Surrogate-model predictions

With estimated r2SCAN+rVV10, we obtain for orthorhombic Ba2PdF6 (100)/cubic sodium bromide (100) a work of interfacial separation of 0.64 J/m2.